{"compound": "CsBiBr4", "space_group": "P-1", "method": "ML-r²SCAN+rVV10", "enthalpy of formation [eV per atom]": -1.26}
{"compound": "ZnRe3N6", "space_group": "P63/mcm", "method": "ML-r2SCAN meta-GGA", "average linear thermal expansion coefficient at room temperature [×10⁻⁶ K⁻¹]": 6.8}
{"compound": "NiSc on top of zirconia", "method": "ML-r2SCAN meta-GGA", "remark": "a learned potential made the glass", "W_sep (unrelaxed) [J/m2]": 3.89}
{"compound": "amorphous Ge52Te30Se18", "method": "ML-r²SCAN+rVV10", "remark": "a learned potential made the glass", "Young's modulus [GPa]": 31.5}
{"compound": "Sc2Zn15Ga2", "space_group": "R-3m", "method": "ML-r2SCAN meta-GGA", "enthalpy of formation [eV per atom]": -0.20}
{"compound": "glassy GeSb (atomic ratio Ge:Sb = 55:45)", "method": "ML-r²SCAN+D3", "remark": "a learned potential made the glass", "ΔE_form [eV per atom]": -0.02}
{"compound": "YScSi3Ag", "space_group": "P63/mmc", "method": "ML-r2SCAN meta-GGA", "shear modulus of elasticity [GPa]": 58}
{"compound": "BeInSiSn3N5", "space_group": "P-1", "system": "vanadium dopant on an In site, in the growth that favours it most", "method": "ML-r²SCAN with HSE06 band edges", "remark": "further charges may be stable", "formation energy for EF in the middle of the band gap [eV]": 1.06}
{"compound": "monolayer HfS2 on IrO2(110)", "method": "ML-r²SCAN+rVV10", "Wad (unrelaxed) [J/m2]": 0.35}
{"compound": "glassy GeSbS (atomic ratio Ge:Sb:S = 20:12:68)", "method": "ML-r²SCAN+D3", "remark": "a learned potential made the glass", "predicted band gap Eg excluding band-tail states [eV]": 2.26}
{"compound": "ZnCdSe (50% Zn)/indium phosphide heterostructure grown on GaAs(001)", "method": "ML-HSE06 with spin–orbit coupling", "remark": "this method failed a lab check", "VBM of Zn0.5Cd0.5Se relative to InP [eV]": -0.40}
{"compound": "Ca7GeMo8O32", "space_group": "Fdd2", "method": "ML-r²SCAN+U", "bulk modulus B [GPa]": 73}
{"compound": "Ba4Nb6In5Sb4As3", "space_group": "R-3m", "method": "ML-r²SCAN+rVV10", "plasma frequency [eV]": 1.82}
{"compound": "glassy Si–Y–Al–O–N (31.1 at.% Si, 4.8 at.% Y, 4 at.% Al, 30.1 at.% O and 30.1 at.% N)", "method": "ML-r²SCAN+rVV10", "remark": "a learned potential made the glass", "Young's modulus [GPa]": 155}
{"compound": "In0.0625Al0.875Ga0.0625P/gallium arsenide heterostructure grown on Ge(110)", "method": "ML-HSE06 with spin–orbit coupling", "remark": "this method failed a lab check", "CBM of GaAs relative to In0.0625Al0.875Ga0.0625P [eV]": 0.10}
{"compound": "C4H6PdO6", "space_group": "Imma", "method": "ML-r²SCAN+rVV10", "mh* [m_0]": 3.06}
{"compound": "Ba0.5Sr0.5TiO3/Ba0.5Ca0.5ZrO3 on K0.5Ag0.5TaO3(001)", "method": "an ML model of a dielectric-dependent hybrid with spin–orbit coupling", "remark": "this method failed a lab check", "CBM of Ba0.5Ca0.5ZrO3 relative to Ba0.5Sr0.5TiO3 [eV]": 1.56}
{"compound": "glassy Nb–Zr–O (16.5 at.% Nb, 14.1 at.% Zr and 69.4 at.% O)", "method": "ML-r2SCAN meta-GGA", "remark": "a learned potential made the glass", "static relative permittivity": 23.4}
{"compound": "NbPd2Au6", "space_group": "C2/m", "method": "ML-GGA-PBEsol", "electron-phonon resistivity at 300 K [micro-ohm cm]": 27.0}
{"compound": "NaCa4InAs2Se3S6", "space_group": "P-1", "system": "(010) face", "method": "ML-r2SCAN meta-GGA", "specific surface energy [J/m2]": 0.35}
{"compound": "BaYCuSe3", "space_group": "Pnma", "method": "ML-r²SCAN+rVV10", "predicted electronic band gap [eV]": 1.19}
{"compound": "Sr2H3I", "space_group": "P-3m1", "method": "ML-r2SCAN meta-GGA", "enthalpy of formation [eV per atom]": -1.01}
{"compound": "tin(100) contact to single-layer molybdenum ditelluride", "method": "ML-r²SCAN+rVV10", "Wad (unrelaxed) [J/m2]": 0.42}
{"compound": "TiFeIrAl", "space_group": "Pban", "method": "ML-r²SCAN+rVV10", "mh* [m_0]": 0.38}
{"compound": "potassium diuranate", "space_group": "P21/c", "system": "(010) face", "method": "ML-r2SCAN meta-GGA", "specific surface energy [J/m2]": 0.52}
{"compound": "LiZrIrGe", "space_group": "F-43m", "method": "ML-r2SCAN meta-GGA", "bulk modulus B [GPa]": 164}
{"compound": "fcc nickel(111) covered by cubic sodium bromide (100)", "method": "ML-r²SCAN+rVV10", "remark": "this method failed a lab check", "W_sep [J/m2]": 0.72}
{"compound": "Mg2HfO4", "space_group": "P4322", "system": "interstitial Mg diffusion, ion charge: 2, path: the easiest", "method": "ML-HSE06 on a learned potential's paths", "E_mig [eV]": 0.56}
{"compound": "glassy ZnBiSe (atomic ratio Zn:Bi:Se = 51:25:24)", "method": "ML-r²SCAN with HSE06's shift", "remark": "a learned potential made the glass; this method failed a lab check", "predicted band gap energy by the Tauc method [eV]": 1.12}
{"compound": "Cs19CrAs4O16F8", "space_group": "Amm2", "method": "ML-r2SCAN meta-GGA", "enthalpy of formation [eV per atom]": -2.13}
{"compound": "AgScGeSe3", "space_group": "R3m", "method": "ML-r²SCAN and r²SCAN+rVV10", "static dielectric constant ε0": 36.6}
{"compound": "SrPd6Si3", "space_group": "P21/c", "method": "ML-r2SCAN meta-GGA", "enthalpy of formation [eV per atom]": -0.73}